Learned estimates of DFT results for known or invented materials

With ML-r²SCAN, we obtain for orthorhombic La2 Pd2 Sm10 Zn9 (Pmmm) a shear modulus μ of 29 GPa.
Calculations on rhombohedral Al1 As1 Cd1 S1 (R3m) with ML-r²SCAN+rVV10 yield a shear modulus μ of 30 GPa.
With ML-r²SCAN, we obtain for rhombohedral Cu4 Mg3 Zr1 (R-3m) a shear modulus μ of 42 GPa.
With ML-r²SCAN, we obtain for orthorhombic Co1 Sr1 (Pnma) a shear modulus μ of 17 GPa.